Task: estimate the ML-r2SCAN+rVV10 result for CsGdS₂ (cesium gadolinium sulfide) (No. 194).
Answer: G 27 GPa

Q: What does ML-r2SCAN give for Ho3CoO6 (Cmc21)?
A: The G is 63 GPa.

Q: What does ML-r2SCAN give for Cs8RbLi7Np8O24 (Cmcm)?
A: The G is 34 GPa.

Q: What does ML-r2SCAN give for intermetallic PtGdGa (No. 62)?
A: The G is 31 GPa.

Task: estimate the ML-r2SCAN result for intermetallic La₃Mg₂Ag₃ (No. 193).
Answer: G 15 GPa

Task: estimate the ML-r2SCAN result for Nb3CrMn (Cmcm).
Answer: G 76 GPa

Q: What does ML-r2SCAN+rVV10 give for Ca2CdAl (R3m)?
A: The G is 18 GPa.

Task: estimate the ML-r2SCAN result for intermetallic Li₃CaTi₂ (No. 12).
Answer: G 14 GPa

Task: estimate the ML-r2SCAN result for Hf₂SbGe₂ (No. 26).
Answer: G 66 GPa

Task: estimate the ML-r2SCAN result for Sc₅Zr₅As₄ (scandium zirconium arsenide) (No. 164).
Answer: G 56 GPa

Q: What does ML-r2SCAN give for double perovskite OsLa₂NaO₆?
A: The G is 55 GPa.

Task: estimate the ML-r2SCAN+rVV10 result for Ga₄GeAs₂S (No. 63).
Answer: G 41 GPa